Properties predicted by machine learning.

compound  space group  case  theory  result
ordered Mo0.5W0.5O2  Pnna  neutral V_Mo, Mo-rich  ML-DFT-r2SCAN  formation energy 2.07 eV
potassium gold iodide (K4AuI3)  Cmmm  -  ML-r2SCAN+rVV10  hole mass 3.9 m_e
titanium nickel arsenide (TiNiAs)  Pnma  (001) facet  ML-DFT-r2SCAN  surface energy 1.82 J/m²
strontium copper titanium oxide (Sr16Cu7TiO28)  P1  -  ML-r2SCAN+U  electron effective mass 4.9 electron masses